## PtZn2In (P63/mmc, no. 194), v_Zn^{0} center, zinc-rich environment
ML-r²SCAN results
defect formation energy: 0.74 eV

## SnSi3O8 (Immm, no. 71), v_Si^{0} center, silicon-rich environment
ML-r²SCAN results
defect formation energy: 14.06 eV

## Ca4Zr3Sb2O15 (Pnma, no. 62), v_O^{0} center, oxygen-rich environment
ML-r²SCAN results
defect formation energy: 3.77 eV

## Bi7Ta3O18 (P1, no. 1), v_O^{0} center, oxygen-rich environment
ML-r²SCAN results
defect formation energy: 3.34 eV

## Lu2Te3 (lutetium(III) telluride) (R-3m, no. 166), v_Te^{0} center, tellurium-rich environment
ML-r²SCAN+D4 results
defect formation energy: 3.87 eV

## HfRu4Al3 (Pmmm, no. 47), v_Al^{0} center, aluminum-rich environment
ML-r²SCAN results
defect formation energy: 4.30 eV

## VNi6Rh (Amm2), neutral Rh vacancy, Rh-rich
ML-r²SCAN results
defect formation energy: 1.95 eV

## MgRuB (Fddd), neutral Ru vacancy, Ru-rich
ML-r²SCAN results
defect formation energy: 3.02 eV

## MgCa3Te4 (P-4m2, no. 115), v_Te^{0} center, tellurium-rich environment
ML-r²SCAN+rVV10 results
defect formation energy: 4.14 eV

## Li25Hf12CN23 (Cm, no. 8), v_N^{0} center, nitrogen-rich environment
ML-r²SCAN results
defect formation energy: 4.48 eV

## Mg2RuZn3 (R-3m, no. 166), v_Zn^{0} center, zinc-rich environment
ML-r²SCAN results
defect formation energy: 1.61 eV

## Sr3YBi4 (P2/c, no. 13), v_Bi^{0} center, bismuth-rich environment
ML-r²SCAN+rVV10 results
defect formation energy: 0.94 eV

## CuMg30AlO32 (P4/mmm, no. 123), v_O^{0} center, oxygen-rich environment
ML-r²SCAN results
defect formation energy: 5.88 eV

## Y4Si2C (C2/m, no. 12), v_Si^{0} center, silicon-rich environment
ML-r²SCAN results
defect formation energy: 2.68 eV

## La6Be23P (Fm-3m, no. 225), v_Be^{0} center, beryllium-rich environment
ML-r²SCAN results
defect formation energy: 0.94 eV

## Sc2Ti3 (Cmcm, no. 63), v_Sc^{0} center, scandium-rich environment
ML-r²SCAN results
defect formation energy: 2.23 eV